Calculated results with some random noise added

At the approximate HSE06 level, P on Si's site next to interstitial H in hafnon, HfSiO4 shows a stabilization energy of the pair in P_Si(-1) + H_i(-1) → P_Si–H_i(-2) of 0.41 eV.